compound	symmetry	theory	electron polaron mass [m_e]
K$_{2}$O$_{7}$Sb$_{2}$Sc$_{2}$	No. 164	ML-DFT (r2SCAN)	1.49
Li$_{3}$S$_{2}$Se$_{4}$Y$_{3}$	No. 166	ML-r2SCAN+rVV10 and r2SCAN	0.76
Ag$_{2}$O$_{4}$SiSr	No. 185	ML-DFT (r2SCAN)	0.75
Ba$_{4}$CeHfO$_{12}$Pu$_{2}$	No. 2	ML-DFT (r2SCAN)	7.5